Task: estimate the ML-r2SCAN meta-GGA result for a (100) slab of cubic GaMo4Se8 (from the bulk band edges).
Answer: electron affinity 4.77 eV

Q: What does ML-HSE06 hybrid DFT give for a (100) slab of Mg2ZnO3 in Imm2, no. 44 (from the bulk band edges)?
A: The electron affinity is 2.46 eV.

Q: What does ML-r2SCAN meta-GGA give for a (01-12) slab of zirconium oxide in R-3c, no. 167 (from the bulk band edges)?
A: The electron affinity is 2.83 eV.

Q: What does ML-HSE06 hybrid DFT give for the (001) surface of Sb2Te5 in C2/c (from the bulk band edges)?
A: The electron affinity is 4.29 eV.

Task: estimate the ML-r2SCAN+rVV10 result for a (110) slab of MgZnSe2 in Pna21, no. 33 (from the bulk band edges).
Answer: electron affinity 3.72 eV

Task: estimate the ML-HSE06 hybrid DFT result for a (130) slab of K2NaLiS2 in Ibam, no. 72 (from the bulk band edges).
Answer: electron affinity 0.36 eV

Task: estimate the ML-r2SCAN meta-GGA result for a (311) slab of Ca2AlSbO6 in Fm-3m, no. 225 (from the bulk band edges).
Answer: electron affinity 1.84 eV

Q: What does ML-HSE06 hybrid DFT give for the (10-10) surface of GaSb in P63mc (from the bulk band edges)?
A: The electron affinity is 3.89 eV.

Q: What does ML-r2SCAN+rVV10 give for a (11-28) slab of Rb3Nb2Br9 in P63/mmc, no. 194 (from the bulk band edges)?
A: The electron affinity is 4.06 eV.

Q: What does ML-r2SCAN meta-GGA give for a (100) slab of Bi2Y4O9 in Pbam, no. 55 (from the bulk band edges)?
A: The electron affinity is 1.46 eV.

Task: estimate the ML-r2SCAN+U result for the (110) surface of Sr2PdSi2O7 in P-421m (from the bulk band edges).
Answer: electron affinity 2.80 eV

Q: What does ML-r2SCAN meta-GGA give for a (010) slab of NiTi5O11 in Pnma, no. 62 (from the bulk band edges)?
A: The electron affinity is 4.85 eV.

Q: What does ML-HSE06 hybrid DFT give for the (100) surface of Tl2S3 in C2/c (from the bulk band edges)?
A: The electron affinity is 3.46 eV.

Task: estimate the ML-HSE06 hybrid DFT result for a (100) slab of Zn2BeSe3 in Cmc21, no. 36 (from the bulk band edges).
Answer: electron affinity 3.03 eV

Task: estimate the ML-HSE06 hybrid DFT result for a (110) slab of SrCu3O4 in Pm-3n, no. 223 (from the bulk band edges).
Answer: electron affinity 4.12 eV

Task: estimate the ML-HSE06 hybrid DFT result for the (100) surface of Mg2WO5 in C2/c (from the bulk band edges).
Answer: electron affinity 3.19 eV

Task: estimate the ML-HSE06 hybrid DFT result for a (001) slab of SrY2TeO6 in P21/c, no. 14 (from the bulk band edges).
Answer: electron affinity 0.78 eV

Task: estimate the ML-HSE06 hybrid DFT result for the (010) surface of BaSrPb2O6 in Cmmm (from the bulk band edges).
Answer: electron affinity 4.77 eV

Q: What does ML-r2SCAN meta-GGA give for a (113) slab of ReVO6 in Amm2, no. 38 (from the bulk band edges)?
A: The electron affinity is 6.75 eV.

Q: What does ML-HSE06 hybrid DFT give for a (010) slab of Ca3TeSe2 in Fdd2, no. 43 (from the bulk band edges)?
A: The electron affinity is 2.34 eV.

Q: What does ML-HSE06 hybrid DFT give for the (100) surface of Ta2Pt3Se8 in Pbam (from the bulk band edges)?
A: The electron affinity is 4.41 eV.

Task: estimate the ML-HSE06 hybrid DFT result for a (10-10) slab of Er3CuCrS7 in P63, no. 173 (from the bulk band edges) (remark: 4f levels left out).
Answer: electron affinity 4.18 eV

Q: What does ML-r2SCAN+rVV10 give for a (10-2) slab of Ni(S2)F3 in P2/m, no. 10 (from the bulk band edges)?
A: The electron affinity is 5.29 eV.

Task: estimate the ML-r2SCAN meta-GGA result for a (011) slab of PdP7 in P21/c, no. 14 (from the bulk band edges).
Answer: electron affinity 4.42 eV

Task: estimate the ML-r2SCAN meta-GGA result for a (001) slab of Sr2Co3O4Br2 in I4/mmm, no. 139 (from the bulk band edges).
Answer: electron affinity 4.00 eV

Q: What does ML-HSE06 hybrid DFT give for a (001) slab of SrCaYBiO6 in P-1, no. 2 (from the bulk band edges)?
A: The electron affinity is 2.44 eV.

Q: What does ML-HSE06 hybrid DFT give for a (101) slab of RaNb2O6 in Pmma, no. 51 (from the bulk band edges)?
A: The electron affinity is 3.05 eV.

Task: estimate the ML-HSE06 hybrid DFT result for a (100) slab of Mn3ZnSe4 in P-43m, no. 215 (from the bulk band edges).
Answer: electron affinity 4.24 eV

Task: estimate the ML-HSE06 hybrid DFT result for the (110) surface of SrTe in F-43m (from the bulk band edges).
Answer: electron affinity 2.16 eV

Q: What does ML-HSE06 hybrid DFT give for a (110) slab of Sr2CuC2O7 in P-421m, no. 113 (from the bulk band edges)?
A: The electron affinity is 3.10 eV.

Task: estimate the ML-HSE06 hybrid DFT result for a (10-12) slab of Rb2IrF6 in P-3m1, no. 164 (from the bulk band edges).
Answer: electron affinity 4.97 eV

Task: estimate the ML-r2SCAN+U result for the (112) surface of CoGa2TeO6 in C2/c (from the bulk band edges).
Answer: electron affinity 3.66 eV